# Learned estimates of DFT results (not simulated directly)

monoclinic MnH2Se2O8 (space group No. 14) was studied in ML-r2SCAN+U (remark: without LO-TO splitting), where its highest phonon wavenumber at q = 0 (without LO–TO splitting) equals 3254 cm-1.